Estimates for ideal, clean interfaces

Within ML-r2SCAN+rVV10, a Pt(001) coating on Ta2C(01−12) (remark: this method has passed no lab check, and failed one on pairs that react) is found to have an ideal work of separation (W_sep) of 5.31 J m-2.
the RuSb2(101)/PtS(001) interface was studied in ML-r2SCAN+rVV10, where its separation work equals 1.52 J m-2.
Within ML-r2SCAN+rVV10, Cmce BaSiN2(010) on F-43m BeTe(100) is found to have a separation work of 0.56 J m-2.
Within ML-r2SCAN+rVV10, the SrO2(001)/ZnO2H2(001) interface is found to have a separation work of 0.71 J m-2.
Within ML-r2SCAN+rVV10, Pm-3m BaSnO3(110) on Fm-3m NaCl(100) is found to have a separation work of 0.54 J m-2.
the Mg(10-10)/Ti6Ge5(010) interface was studied in ML-r2SCAN+rVV10, where its separation work equals 1.72 J m-2.
Fm-3m ZrN(100) on C2/m In2Ge2O7(010) was studied in ML-r2SCAN+rVV10 (remark: this method failed a lab check: work of separation), where its separation work equals 2.24 J m-2.
Within ML-r2SCAN+rVV10, the Ta(100)/B(01-12) interface (remark: this method failed a lab check: work of separation) is found to have a separation work of 4.39 J m-2.